Machine-learning estimates:

ML-RPBE run on RbZr2O2N in P6_3/mmc, #194, (10-12) face finished: RPBE adsorption energy of N = -0.71 eV
an ML model of the study of adsorption in HSE06 (starting from r²SCAN's structures) run on Ti3SnO8 in P2, (10-1) surface finished: HSE06 adsorption energy of O = 3.19 eV
ML-RPBE run on Fe4CuNi5Ir6 in C2/m, #12, (001) face finished: RPBE adsorption energy of H = -0.38 eV
ML-RPBE run on Hf3Zn2Pt3 in P-62m, #189, (11-21) face finished: E_ads of COOH (RPBE) = -1.78 eV
an ML model of the study of adsorption in HSE06 (starting from r²SCAN's structures) run on ScRhTa2O8 in Imm2, #44, (001) face finished: HSE06 adsorption energy of O = 2.72 eV
ML-RPBE run on NiZr in I4_1/amd, #141, (100) face finished: RPBE adsorption energy of H = -0.71 eV
ML-RPBE run on Ta4NbIr3 in Pmmm, #47, (001) face finished: E_ads of CO (RPBE) = -2.00 eV
an ML model of the study of adsorption in HSE06+D4 (starting from r²SCAN's structures) run on Y4In5 in P63/mcm, (11-22) surface finished: energy of adsorption of CO from the D4-corrected HSE06 hybrid functional = -2.14 eV